Machine-learning estimates for real and hypothetical materials (not simulated directly)

GaB₇P₈O₂₄ (#14); ML-r2SCAN, of the electrons alone, at long wavelengths; real part of the refractive index: 1.65
Zr₆Zn₂BiRh₉ (#221); ML-r2SCAN meta-GGA; tensile modulus: 76 GPa
Ca₃Mn₄Ni₄As₆P₂ (#119); ML-r2SCAN meta-GGA; d(log moment)/d(log volume): 0.7
Sr2Pt5Al (Pbam), neutral Sr vacancy, Sr-rich; ML-r2SCAN meta-GGA; formation energy before geometry optimization: 3.9 eV